Compound; Space group; System; Functional; Remark; Result
triclinic Cd2Ge8As5P5; P-1, No. 2; -; ML-r2SCAN; -; isotropic average of the lattice thermal conductivity tensor at 300 K without isotopic disorder (phonon Boltzmann equation, r2SCAN meta-GGA) 3.8 W/mK
RhTe2/PdS2 monolayer contact; -; -; ML-r2SCAN+rVV10; -; energy per unit area to separate the interface into unrelaxed slabs 0.32 J/m2
CuHgAuSnTe3Se; Cm; -; ML-r2SCAN+rVV10; -; estimated energy band gap 0.00 eV
orthorhombic KV3O7; Pnc2, No. 30; -; ML-r2SCAN+U; -; formation enthalpy -2.43 eV/atom
amorphous Sn53Zn32In15 oxide; -; -; ML-r2SCAN+rVV10; a learned potential made the glass; formation energy -1.71 eV/atom
rhombohedral Na2Ba2Al15; R-3m, No. 166; (10-11) surface plane; ML-r2SCAN; -; E_surf 0.68 J/m2
amorphous Ga54As30Ta16 oxide; -; -; ML-r2SCAN; a learned potential made the glass; estimated band gap including tail states 3.50 eV
Mg6Sn2Se3S5; P31c; -; ML-r2SCAN and r2SCAN+rVV10; -; high-frequency dielectric constant ε∞ 6.69
In(101)/MoS2 monolayer contact; -; -; ML-r2SCAN+rVV10 with HSE06 band edges; this method failed a lab check; electron barrier height 0.24 eV
rhombohedral LuScTe2; R-3m, No. 166; -; ML-r2SCAN; -; estimated energy band gap 0.00 eV
orthorhombic Gd4N2Cl3; Pnma, No. 62; -; ML-r2SCAN; -; estimated energy band gap 0.00 eV
B0.8Ta0.2O1.7 deposited on WS2 monolayer; -; -; ML-r2SCAN with hybrid band edges; "a learned potential made the glass; this method failed a lab check"; conduction-band offset ΔEc (insulator minus the semiconductor) 1.56 eV